Output of a DFT surrogate for possibly hypothetical materials.

We ran ML-r2SCAN+rVV10 on Cmcm LaRh(010) on Pnma SrCaSi(001) and found that its interface dipole is 0.42 eV.

When I4/mmm MoSi2(001) on Pmc21 ScAlN2(110) [wurtzite (10-10)] is calculated with ML-r2SCAN+rVV10, the interface dipole is 2.07 eV.

When rhombohedral magnesium titanate (01-12) on a monoclinic gadolinium niobate (22-1) substrate is calculated with ML-r2SCAN+rVV10, the interface dipole is -0.47 eV.

When C2/m As2Te3(100) on I4/mmm Na3PaF8(001) is calculated with ML-r2SCAN+rVV10, the interface dipole is 0.05 eV.

We ran ML-r2SCAN+rVV10 on post-perovskite CaPtO3 (110) on a tetragonal zirconia (001) substrate and found that its interface dipole is -0.56 eV.

When tetragonal niobium phosphide (001) on a cubic silicon (100) substrate is calculated with ML-r2SCAN+rVV10, the interface dipole is -0.56 eV.

When 2H-AgAlO2 (10-10) on a Ba3Sb4 (110) [Fdd2] substrate is calculated with ML-r2SCAN+rVV10, the interface dipole is 0.77 eV.

When tetragonal Cr5B3 (001) on a rhombohedral ZnPdF6 (01-12) substrate is calculated with ML-r2SCAN+rVV10, the interface dipole is -3.29 eV.

When tetragonal CuBSe2 (101) on a tetragonal copper indium diselenide (101) substrate, lattice match 2 is calculated with ML-r2SCAN+rVV10, the interface dipole is -0.19 eV.

We ran ML-r2SCAN+rVV10 on Pnma NiGe(001) on P-421m BaS3(001) and found that its interface dipole is -0.30 eV.

When cubic lanthanum nitride (100) on a monoclinic hafnium oxide (10-1) substrate, lattice match 3 is calculated with ML-r2SCAN+rVV10, the interface dipole is -1.72 eV.

We ran ML-r2SCAN+rVV10 on F-43m BP(110) on P4/nmm BiOI(001) and found that its interface dipole is 0.12 eV.